Task: estimate the ML-r²SCAN result for the (010) Y<sub>2</sub>Er<sub>2</sub>GeAs<sub>2</sub> surface (space group P2/c).
Answer: E<sub>vac</sub> − E<sub>F</sub> 3.46 eV

Task: estimate the ML-DD-RSH-CAM with spin-orbit coupling result for ordered Ba<sub>0.5</sub>Ca<sub>0.5</sub>CdSn<sub>2</sub>N<sub>4</sub> (space group P1).
Answer: estimated electronic band gap 1.78 eV

Q: What does ML-HSE06 give for KCoF<sub>4</sub> (space group Cmcm)?
A: The clamped-ion dielectric permittivity ε(∞) is 2.33.

Q: What does ML-r2SCAN with hybrid band edges give for amorphous B0.9Lu0.1O1.5 on GaN (remark: a learned potential made the glass; this method failed a lab check)?
A: The electron tunneling barrier is 4.29 eV.

Task: estimate the ML-r²SCAN result for Sm2NiHfO6 (space group P21/c).
Answer: bulk elastic modulus 175 GPa

Task: estimate the ML-r²SCAN result for Ni<sub>2</sub>CoO<sub>6</sub> (space group Pnnm).
Answer: bulk elastic modulus 207 GPa

Q: What does ML-r²SCAN give for the (301) surface of Ta2Be (space group I4/mcm)?
A: The E<sub>vac</sub> − E<sub>F</sub> is 4.00 eV.

Task: estimate the ML-r2SCAN+rVV10 result for glassy Y–Si–O (32.6 at.% Y, 6.2 at.% Si and 61.2 at.% O) (remark: a learned potential made the glass).
Answer: mass density (ρ) 4.82 g/cm3

Task: estimate the ML-r²SCAN result for Mo3Be on amorphous Al2O3 with 2 O/nm² between them (remark: a learned potential made the glass; this method failed a lab check).
Answer: effective gate work function φ<sub>m</sub>,eff 4.19 eV

Task: estimate the ML-HSE06 result for O on P's site in In5As4P (space group Cm) (remark: further charges may be stable).
Answer: (+1/0) level relative to the valence band maximum 0.65 eV

Q: What does ML-DD-RSH-CAM give for a Te<sub>i</sub> center in In<sub>2</sub>TeSe<sub>2</sub> (space group Immm) (remark: further charges may be stable)?
A: The acceptor ionization energy (0/−1) is 1.27 eV.

Task: estimate the ML-r²SCAN result for amorphous SiO<sub>2</sub>/HfO<sub>2</sub> with a mixed-oxide dipole layer (75% Ti, 25% Li) (remark: a learned potential made the glass; this method failed a lab check; the HfO2 is largely crystalline).
Answer: change in threshold voltage -0.415 V

Task: estimate the ML-r2SCAN+rVV10 result for glassy GaSiSeS (atomic ratio Ga:Si:Se:S = 19:35:21:25) (remark: a learned potential made the glass).
Answer: Young modulus 47.3 GPa

Q: What does ML-r²SCAN give for Sr<sub>4</sub>GeC<sub>4</sub> (space group Pmma) (remark: without LO-TO splitting)?
A: The highest optical phonon frequency at Γ is 1684 cm^-1.

Q: What does ML-r²SCAN give for RhMg on amorphous HfO2 (remark: a learned potential made the glass)?
A: The unrelaxed work of separation is 2.48 J m⁻².

Task: estimate the ML-r²SCAN result for Hf<sub>6</sub>Ru<sub>2</sub>Pd<sub>5</sub>Al<sub>16</sub> (space group I4/mmm).
Answer: rigidity modulus 86 GPa